Compound; Space group; Case; Method; Remark; Result
GaAs1−xSbx (x = 0.5625)–AlAs heterointerface, strained to GaAs (001); -; -; ML-HSE06 + SOC; this method failed a lab check; conduction band step from GaAs0.4375Sb0.5625 to AlAs -0.14 eV
NaLaO(SO4); P2/c; -; ML-HSE06; -; predicted band gap 6.29 eV
amorphous W0.48B0.42Zr0.1O0.619N1.101; -; -; ML-r2SCAN+rVV10; a learned potential made the glass; formation energy -1.40 eV atom⁻¹
barium antimonate; P4_2/mnm; O self-interstitial (O(i)), optimal growth conditions for forming the defect; ML-r2SCAN with HSE06 band edges; further charges may be stable; formation energy (EF = Eg/2) 2.62 eV
largely disordered IrV gate electrode on a-HfSiO4, with 7 O/nm² at the interface; -; -; ML-r2SCAN; a learned potential made the glass; work per unit area to separate the interface without relaxation 1.78 J/m2
GeTi2F12; Pnnm; -; ML-r2SCAN; -; bulk elastic modulus 27.6 GPa
Sm3ThN4; Cmmm; -; ML-r2SCAN; -; shear modulus 107 GPa
ZrNbSi2PTe; P4/nmm; -; ML-r2SCAN; -; E_f -0.83 eV atom⁻¹
La3Mg gate electrode on a-ZrO2; -; -; ML-r2SCAN; "a learned potential made the glass; this method failed a lab check"; eWF 3.57 eV
amorphous Sb49La33Nb18 oxide; -; -; ML-r2SCAN+rVV10; a learned potential made the glass; formation energy -2.51 eV atom⁻¹
Hg2ZnS3; Cc; Hg-site Sm (Sm(Hg)), optimal growth conditions for forming the defect; ML-r2SCAN with HSE06 band edges; further charges may be stable; formation energy (EF = Eg/2) 0.71 eV
lithium nitride; Im-3; -; ML-r2SCAN; -; shear modulus 42.8 GPa